Neural-network predictions for materials that may not exist

[ML-r²SCAN+U] SrMoF₅ [C2/c] (remark: without LO-TO splitting): highest Γ-point phonon frequency = 572 cm⁻¹
[ML-r²SCAN] Ca6SiO8 [P63mc]: r2SCAN high-frequency relative permittivity = 3.10